ML-r2SCAN+rVV10 gives Ca₆TiAl₂P₃N₁₂ in Cmcm a bulk modulus K of 144 GPa.
ML-r2SCAN predicts that LiCu₆Zn₃ in P2₁/m has a bulk modulus K of 122 GPa.
ML-HSE06 + SOC predicts that the InGaAs (62.5% In)–InGaAs (31.25% In) heterointerface, strained to GaAs (110) (remark: this method failed a lab check) has a band offset VBM(In₀.₆₂₅Ga₀.₃₇₅As) − VBM(In₀.₃₁₂₅Ga₀.₆₈₇₅As) of 0.12 eV.
ML-r2SCAN+rVV10 gives P-3m1 PtTe2(0001) on P-3m1 Ge2Sb2Te5(0001) (remark: this method failed a lab check) an ideal work of separation of 0.35 J m⁻².
ML-r2SCAN with HSE06 band edges predicts that the SiGe (100)–Gd₅Si₃ interface (remark: this method failed a lab check; 4f levels left out) has an n-type Schottky barrier of 0.38 eV.
ML-r2SCAN+rVV10 gives monolayer SnS on a TiTe₂ electrode a work of separation without relaxation of 0.33 J m⁻².
ML-r2SCAN+rVV10 gives a Pb (001) coating on rock salt-type HfN (001) (remark: this method failed a lab check) an ideal work of separation of 1.39 J m⁻².
ML-r2SCAN+U+rVV10 predicts that CaLaGaTiO6 in Pc has an electron effective mass of 3.6 m0.